Estimates for ideal, clean interfaces

ML-estimated r²SCAN+rVV10 run on ScAl3N4(010) [wurtzite (11-20)] deposited on K2SO4(100) finished: work of separation (WoS) = 0.8 J m-2
ML-estimated r²SCAN+rVV10 run on TiSi(001) deposited on LaMg3(100) finished: work of separation (WoS) = 2 J m-2
ML-estimated r²SCAN+rVV10 run on P21/m TaSe3(10-1) on Fm-3m Cs2ZrCl6(111) (remark: this method failed a lab check: work of separation) finished: work of separation (WoS) = 0.2 J m-2
ML-estimated r²SCAN+rVV10 run on C2/m Hf2Te(001) on I4/mmm TaNi2(110) finished: work of separation (WoS) = 2.1 J m-2